ML-r²SCAN predicts that LuNaAs8S10 in R-3m has a static dielectric constant of 11.3. ML-r²SCAN+rVV10 with HSE06 band edges predicts that tetragonal Si3Ge(112) [diamond structure (110)] deposited on rhombohedral Al2O3(0001) has a valence band offset Ev(film) − Ev(substrate) of 3.60 eV. ML-r²SCAN predicts that Pd in dilute solid solution in Nb (niobium) in Im-3m has a solution energy relative to the elemental solute of -0.89 eV. ML-r²SCAN predicts that SnTiCr7Ba23N32 in Cm has an estimated VBM–CBM gap of 1.31 eV. ML-HSE06 predicts that a NbTa2O7F(100) slab in Cmmm (from the bulk band edges) has an IP of 8.37 eV. ML-r²SCAN predicts that Zn in dilute solid solution in Cr (chromium) in Im-3m has a solution energy relative to the elemental solute of 0.48 eV. ML-HSE06 predicts that a SrTe2S(001) slab in P-421m (from the bulk band edges) has an IP of 5.89 eV. ML-r²SCAN+rVV10 predicts that monolayer phosphorene on V(110) has a rigid work of separation of 5.73 J/m². ML-r²SCAN+rVV10 with HSE06 band edges gives half-Heusler TaRuSb(110) deposited on antifluorite K2S(110), coincidence cell 3 a valence band offset Ev(film) − Ev(substrate) of 2.65 eV. ML-HSE06+SOC predicts that the junction between Si0.96875Ge0.03125 and Si0.875Sn0.125, pseudomorphic on Ge(110) (remark: this method failed a lab check) has a valence band offset Ev(first layer) − Ev(second layer) of -0.13 eV. ML-r²SCAN+rVV10 predicts that trigonal IrGe4(10-10) covered by monoclinic TiO(20-1) (remark: this method failed a lab check) has a work of interfacial separation of 2.49 J/m². ML-r²SCAN gives Pt4Be16Rh3Ru in P3m1 an electrical resistivity at 300 K of 12.8 μΩ-cm. ML-HSE06+SOC predicts that the junction between In0.3125Al0.6875P and Si0.53125Ge0.46875, pseudomorphic on GaAs(001) (remark: this method failed a lab check) has a conduction band offset Ec(second layer) − Ec(first layer) of -0.16 eV. ML-r²SCAN predicts that a Hf2ZrN2(0001) slab in R-3m has a surface energy of 2.51 J/m². ML-PBEsol predicts that Hf4AlC2 in Cmcm has an electrical resistivity at 300 K of 31.7 μΩ-cm. ML-r²SCAN gives the LaPt2/c-BN(110) interface an interface energy per unit area of 3.32 J/m².